Estimates, from a fitted model

The room-temperature ML-estimated lattice contribution to the thermal conductivity of RuAs2Se comes to 6.0 W m⁻¹ K⁻¹. The room-temperature ML-estimated formation energy of YbY intermetallic comes to 0.04 eV atom⁻¹.